Surrogate-model predictions

compound  symmetry  system  functional  result
monoclinic ZrO2  -  B in place of one Zr atom paired with substitutional Sc on the Zr sublattice  ML-estimated HSE06  binding energy at E_F = the host's own trapped hole's level 0.68 eV
zinc-blende GaP  F-43m  Zn occupying one Ga site immediately neighbouring a single Zn atom replacing Ga  ML-estimated HSE06  binding energy when E_F lies at mid-gap -0.35 eV
bulk 2H-MoS2  -  Lu atom occupying a Mo site paired with Nb in place of one Mo atom  surrogate HSE06  binding energy (positive if they attract) (Fermi level at the conduction band's bottom) -0.54 eV
monoclinic HfO2  -  single N atom replacing O paired with one Be atom in an interstitial position at nearest-neighbour distance  ML-predicted HSE06  equilibrium binding energy at the conduction band's bottom -0.07 eV